Machine-learning estimates, not calculations

estimated HSE06 gives Hf on Ga's site next to interstitial Ni in wurtzite GaN (P63mc) (remark: shallow levels aren't counted) an energy of the +3/+2 transition below the conduction band bottom of 2.99 eV.